Estimates for ideal, clean interfaces

Calculations on C2/m Ta2Te3(20-1) on P63/mmc Cr2AlC(10-10) with ML-estimated r²SCAN+rVV10 yield a work of separation of 0.55 J/m².
Calculations on TiAl(101) on LaGaO3(100) (orthorhombic perovskite structure) with ML-estimated r²SCAN+rVV10 (remark: this method failed a lab check: a work of adhesion's change between two substrates) yield a work of separation of 2.43 J/m².
With ML-estimated r²SCAN+rVV10, we obtain for Pm-3m LaPd3(111) on Pm-3m AuZn(100) a work of separation of 2.69 J/m².
Calculations on ZrGe2(010) grown on InP(100) with ML-estimated r²SCAN+rVV10 (remark: this method failed a lab check: work of separation) yield a work of separation of 2.24 J/m².